ML-HSE predicts that InFe3Sb2P6O24 in No. 1 has an estimated VBM–CBM gap of 2.20 eV. ML-HSE gives Pt2Ni11Sc3 in No. 229 an estimated VBM–CBM gap of 0.00 eV. ML-HSE gives YPI6 in C2 an estimated VBM–CBM gap of 2.74 eV. ML-HSE predicts that AcHf2RbTe6 in No. 162 has an estimated VBM–CBM gap of 1.38 eV. ML-HSE predicts that TiNi2Si2O8 in No. 14 has an estimated VBM–CBM gap of 4.22 eV. ML-HSE gives Ca2FeAlAsO3 in P4/nmm an estimated VBM–CBM gap of 0.79 eV. ML-HSE predicts that Sc2MnMgO6 in No. 148 has an estimated VBM–CBM gap of 4.18 eV. ML-HSE gives Co2Fe3SbAs6O24 in No. 1 an estimated VBM–CBM gap of 3.45 eV. ML-HSE gives Ba6Sb2AsN in No. 129 an estimated VBM–CBM gap of 0.88 eV. ML-G0W0 with spin-orbit coupling gives CsCuAuVTe4 in Pna21 an estimated VBM–CBM gap of 1.12 eV. ML-HSE gives Bi2Sn3S6 in Cm an estimated VBM–CBM gap of 0.52 eV. ML-HSE predicts that Cs2ZnCdF6 in P1 has an estimated VBM–CBM gap of 5.65 eV. ML-HSE predicts that AlCsTe2 in No. 12 has an estimated VBM–CBM gap of 2.80 eV. ML-HSE gives CdYNaF6 in No. 143 an estimated VBM–CBM gap of 7.50 eV. ML-HSE predicts that Cu3LaSb2Se6 in No. 11 has an estimated VBM–CBM gap of 1.28 eV. ML-HSEsol predicts that Y3CaSe4 in No. 12 has an estimated VBM–CBM gap of 0.00 eV.